Estimates, from a fitted model

Columns: ML-estimated E_g [eV]; ML-estimated Debye temperature [K]; ML-estimated formation enthalpy [eV per atom]
TlO<sub>3</sub>Yb 3.21, 314, -2.30
La<sub>2</sub>Hf<sub>3</sub>V<sub>2</sub>S<sub>2</sub>O<sub>12</sub> 2.23, 363, -3.18
neodymium cadmium selenide (Nd<sub>2</sub>CdSe<sub>4</sub>) 1.81, 197, -1.71
K<sub>2</sub>PtGe<sub>2</sub>O<sub>7</sub> 2.71, 326, -1.70
BiSbDyO4Br 2.20, 285, -2.15
InBi<sub>2</sub>Br<sub>0.01</sub>Cl<sub>0.99</sub>O<sub>4</sub> 2.42, 279, -1.51
Cd0.02In0.99Te0.01As0.98 0.49, 239, -0.28
Nd<sub>4</sub>BrCl<sub>3</sub>O<sub>4</sub> 4.84, 299, -3.43
Ho0.1Sm0.9HSe 1.89, 308, -1.58
In<sub>3</sub>As<sub>2.2</sub>P<sub>0.8</sub> 0.60, 254, -0.32
Li2SnTe3 0.95, 158, -0.65
Mg<sub>0.03</sub>Ga<sub>4</sub>Hg<sub>0.97</sub>As<sub>4</sub>S 1.15, 277, -0.41
Fe<sub>0.8</sub>Cu<sub>0.2</sub>H<sub>4</sub>Cl<sub>2</sub>O<sub>2</sub> 3.08, 301, -1.10
NdH3CMoO7 3.70, 352, -1.96
KTl(SeO<sub>4</sub>)<sub>2</sub> 3.15, 225, -1.02
Ni0.6Cu0.4O 1.80, 444, -1.07
In<sub>0.1</sub>Al<sub>0.9</sub>As<sub>0.9</sub>P<sub>0.1</sub> 2.17, 372, -0.58
Si<sub>0.09</sub>P<sub>0.91</sub> 1.60, 350, -0.11
Na<sub>0.05</sub>O<sub>2</sub>Ti<sub>0.95</sub> 3.26, 644, -3.25
trigonal SnS<sub>1.82</sub>Se<sub>0.18</sub> [P-3m1] 1.97, 226, -0.52
Sr<sub>2</sub>As<sub>0.75</sub>Tm<sub>1.25</sub>Se<sub>5</sub> 1.84, 221, -1.76
tantalum chloride (Ta<sub>3</sub>Cl<sub>8</sub>) 1.24, 190, -1.44
Ba<sub>2</sub>Te<sub>3</sub>Se<sub>2</sub> 1.08, 177, -1.30
Tb3CuInS7 2.19, 279, -1.70